# Approximate values from a learned model for possibly hypothetical materials (not first-principles results)

SmHo3O6 (P21/m) | ML-r²SCAN | total (electronic + ionic) dielectric constant: 16.9